At the ML-HSE06+SOC level, the interface of InAs with Cd₀.₁₈₇₅Mg₀.₈₁₂₅S₀.₄₃₇₅Se₀.₅₆₂₅, coherently strained to (001)-oriented In₀.₃₇₅Al₀.₆₂₅As (remark: this method failed a lab check) shows a hole barrier from the first layer into the second of 1.93 eV.
According to ML-HSE06+SOC, the interface of AlSb with In₀.₃₁₂₅Al₀.₆₈₇₅As₀.₃₁₂₅Sb₀.₆₈₇₅, coherently strained to (110)-oriented GaSb (remark: this method failed a lab check) has a hole barrier from the first layer into the second of 0.02 eV.
According to ML-HSE06+SOC, In0.0625Ga0.9375As0.4375P0.5625/In0.5625Al0.25Ga0.1875As0.8125P0.1875 on GaAs(001) (remark: this method failed a lab check) has a hole barrier from the first layer into the second of -0.14 eV.
According to ML-HSE06+SOC, Si0.8125Ge0.1875/Si0.9375Ge0.0625 on Si0.6875Ge0.3125(001) (remark: this method failed a lab check) has a hole barrier from the first layer into the second of 0.06 eV.
According to ML-HSE06+SOC, the interface of AlGaSb (Al content 18.75%) with Zn₀.₁₈₇₅Cd₀.₆₂₅Mg₀.₁₈₇₅Se, coherently strained to (001)-oriented HgTe (remark: this method failed a lab check) has a hole barrier from the first layer into the second of 1.29 eV.
According to ML-HSE06+SOC, GaAs/GaSb on AlAs0.1875Sb0.8125(001) (remark: this method failed a lab check) has a hole barrier from the first layer into the second of -0.30 eV.
At the ML-HSE06+SOC level, the interface of InGaSb (In content 25%) with AlAsSb (Sb content 93.75%), coherently strained to (001)-oriented GaSb (remark: this method failed a lab check) shows a hole barrier from the first layer into the second of 0.57 eV.
According to ML-HSE06+SOC, In0.6875Al0.25Ga0.0625P/Hg0.4375Zn0.5625S on ZnSe(110) (remark: this method failed a lab check) has a hole barrier from the first layer into the second of 0.58 eV.
According to ML-HSE06+SOC, the interface of InP with In₀.₅Al₀.₅As₀.₆₂₅P₀.₃₇₅, coherently strained to (001)-oriented InP (remark: this method failed a lab check) has a hole barrier from the first layer into the second of -0.09 eV.
According to ML-HSE06+SOC, the interface of ZnMgTe (Zn content 81.25%) with SiGe (Ge content 25%), coherently strained to (001)-oriented GaSb (remark: this method failed a lab check) has a hole barrier from the first layer into the second of -0.57 eV.
According to ML-HSE06+SOC, the interface of In₀.₁₈₇₅Al₀.₃₁₂₅Ga₀.₅N with AlGaN (Al content 50%), coherently strained to (0001)-oriented In₀.₀₆₂₅Ga₀.₉₃₇₅N (remark: this method failed a lab check) has a hole barrier from the first layer into the second of 0.22 eV.
At the ML-HSE06+SOC level, In0.125Ga0.875As/In0.5625Ga0.4375P on AlAs0.25Sb0.75(001) (remark: this method failed a lab check) shows a hole barrier from the first layer into the second of 0.37 eV.